Machine-learning estimates for real and hypothetical materials (not simulated directly).

crystal  functional  remark  formation energy [eV/atom]
amorphous Si88Mg12 oxynitride with 15% N  ML-r²SCAN+rVV10  a learned potential made the glass  -2.62
amorphous Zr0.48Hf0.31Sc0.21O1.9  ML-r²SCAN+rVV10  a learned potential made the glass  -3.72
amorphous Ta0.57Si0.22Ti0.21O2.29  ML-r²SCAN+rVV10  a learned potential made the glass  -3.06
amorphous Fe0.52P0.25B0.23  ML-DFT-r2SCAN  a learned potential made the glass  -0.05
amorphous Al36Hf32Zr19La13 oxide  ML-r²SCAN+rVV10  a learned potential made the glass  -3.57
amorphous Se0.69Te0.25Al0.06  ML-r²SCAN+rVV10  a learned potential made the glass  -0.01
amorphous Fe0.57H0.26N0.17 (density 2.464 g/cm³)  ML-r²SCAN+rVV10  a learned potential made the glass  0.20
amorphous Se0.32La0.3Te0.24Ge0.14  ML-r²SCAN+rVV10  a learned potential made the glass  -1.18
amorphous aluminum silicon lanthanum oxynitride (Si/(Al+Si+La) = 0.26, La/(Al+Si+La) = 0.12, N/(N+O) = 0.41)  ML-r²SCAN+rVV10  a learned potential made the glass  -2.41
amorphous S23Sn77  ML-r²SCAN+rVV10  a learned potential made the glass  -0.06
amorphous silicon aluminum oxynitride (Al/(Si+Al) = 0.23, N/(N+O) = 0.43)  ML-r²SCAN+rVV10  a learned potential made the glass  -2.10
amorphous Al62Ti27Ta11 oxide  ML-r²SCAN+rVV10  a learned potential made the glass  -3.22
amorphous Zr0.64W0.17Si0.14Ga0.05O2.15  ML-r²SCAN+rVV10  a learned potential made the glass  -3.17
amorphous Ti0.52Mg0.18Hf0.16La0.14O1.75  ML-r²SCAN+rVV10  a learned potential made the glass  -3.44
amorphous Se-In (25 at.% In, balance Se)  ML-r²SCAN+rVV10  a learned potential made the glass  -0.31
amorphous Si67Ba18Mo15 oxynitride with 59% N  ML-r²SCAN+rVV10  a learned potential made the glass  -1.84
amorphous Zr0.74Al0.15Co0.11  ML-DFT-r2SCAN  a learned potential made the glass  -0.10
amorphous carbon-hydrogen (76 at.% C and 24 at.% H, density 2.269 g/cm³)  ML-r²SCAN+rVV10  a learned potential made the glass  0.35
amorphous Al33W7Se60  ML-r²SCAN+rVV10  a learned potential made the glass  -0.81
amorphous Co0.6B0.16Zn0.16Mo0.08  ML-DFT-r2SCAN  a learned potential made the glass  0.08
amorphous Al0.56B0.44Ox  ML-r²SCAN+rVV10  a learned potential made the glass  -2.90
amorphous Ge0.82Y0.18O1.91  ML-r²SCAN+rVV10  a learned potential made the glass  -2.06
amorphous zirconium magnesium oxynitride (Mg/(Zr+Mg) = 0.2, N/(N+O) = 0.4)  ML-r²SCAN+rVV10  a learned potential made the glass  -2.70
amorphous Al0.88P0.12O1.62  ML-r²SCAN+rVV10  a learned potential made the glass  -3.11